ML-RPBE gives the (210) surface of InAs in Fm-3m a ΔE_ads(CO) at the RPBE level of -0.14 eV.

ML-r²SCAN predicts that WB/InP(110) has an interface energy of 1.78 J/m^2.